Machine-learning estimates, not calculations

estimated r²SCAN+rVV10 run on rhombohedral Bi₂Se₃(0001) with a hexagonal LaGa₂(101̄1) overlayer (remark: this method failed a lab check: work of separation) finished: ideal work of separation = 0.76 J m⁻²